Machine-learning estimates for materials that may not exist (not first-principles results).

Compound, Space group, Case, Method, Remark, Result
orthorhombic thulium nickel carbide (Tm₄Ni₁₃C₄), #65, (111) surface, ML-r2SCAN, -, E_vac − EF 3.97 eV
amorphous Si69Al31 oxynitride with 6% N, -, -, an ML model of a learned potential, -, density 2.41 g/cc
orthorhombic titanium fluoride (TiF₅), #57, -, ML-r²SCAN+U+rVV10, -, estimated energy band gap 2.35 eV
orthorhombic scandium iron oxide (ScFeO₃), #63, -, ML-r²SCAN+U, without LO-TO splitting, highest phonon wavenumber at q = 0 (without LO–TO splitting) 696 cm^-1